Compound  Space group  Theory  E_onset (direct absorption, α = 10/μm) [eV]
Ag3SbS4  P-43n, #218  ML-r2SCAN shifted to the HSE06 gap  2.23
Ba3Al4O9  R32, #155  ML-r2SCAN shifted to the HSE06 gap  6.48